Estimates for ideal, clean interfaces

With ML-predicted r2SCAN+rVV10, we obtain for tetragonal BaNb7O9 (001) on a hexagonal Cd (10-11) substrate a work of interfacial separation of 0.8 J m⁻². Calculations on orthorhombic PtSi (011) on a CdI2-type PdTe2 (0001) substrate with ML-predicted r2SCAN+rVV10 yield a work of interfacial separation of 1.2 J m⁻². Calculations on tetragonal TiAlN2 (001) [rock salt (100)] on a SiC (100) (F-43m) substrate with ML-predicted r2SCAN+rVV10 (remark: this method failed a lab check: work of separation) yield a work of interfacial separation of 3.8 J m⁻². With ML-predicted r2SCAN+rVV10, we obtain for L-Mg2NF (101) on a monoclinic LaNbO4 (010) substrate a work of interfacial separation of 0.9 J m⁻². With ML-predicted r2SCAN+rVV10, we obtain for α-Ti2Se (100) on a cubic CuI (110) substrate (remark: this method failed a lab check: work of separation) a work of interfacial separation of 1.5 J m⁻². Calculations on orthorhombic RuB2 (001) on a tetragonal NbAs (001) substrate with ML-predicted r2SCAN+rVV10 yield a work of interfacial separation of 4.3 J m⁻². With ML-predicted r2SCAN+rVV10, we obtain for orthorhombic LaFeO3 (100) on an orthorhombic perovskite LaCrO3 (100) substrate a work of interfacial separation of 3 J m⁻². With ML-predicted r2SCAN+rVV10, we obtain for R-3m YOF(0001) on I41/amd TiO2(101) a work of interfacial separation of 0.6 J m⁻².